compound & symmetry & case & functional & remark & result \\
\hline
monoclinic gallium scandium oxide GaScO3 & C2/c & oxygen vacancy (v_O) diffusion, ion charge: -2, path: the easiest & ML-HSE06 on a learned potential's paths & - & activation barrier for hopping 0.96 eV \\
monoclinic lithium fluorosulfonate & P2_1/c & - & ML-r2SCAN+rVV10 & - & formation energy from the elements -1.95 eV/atom \\
trigonal CsK2ScNb2O8 & P-3 & - & ML-r2SCAN meta-GGA & - & bulk modulus 45.4 GPa \\
monoclinic yttrium scandium molybdenum oxide Y15ScMo16O48 & P2/m & - & ML-r2SCAN+U & - & high-frequency dielectric constant 5.42 \\
monoclinic K3Al3Zn6Te8S4 & C2/m & - & ML-r2SCAN meta-GGA & - & average lattice thermal conductivity κL at room temperature without isotope scattering (Boltzmann transport equation, r2SCAN) 0.66 W m-1 K-1 \\
(10-10)-oriented hexagonal sodium nitride surface & P6_3/m & - & ML-r2SCAN meta-GGA & - & specific surface energy 0.26 J/m2 \\
amorphous Nb0.9Hf0.1O2.45 on monolayer WS2 & - & - & ML-r2SCAN with hybrid band edges & a learned potential made the glass; this method failed a lab check & CBO (Nb0.9Hf0.1O2.45 relative to WS2) 0.00 eV \\
Ta3Sb on AlGaSb2(110) & - & - & ML-r2SCAN meta-GGA & - & interfacial energy 1.04 J/m2 \\